These calculated values have been blurred a little, so none is exact

- 4H-SiC, B-on-C substitution as a nearest neighbour of B at a site normally held by C: approximate HSE06 E(-1/-2) − E_VBM 1.56 eV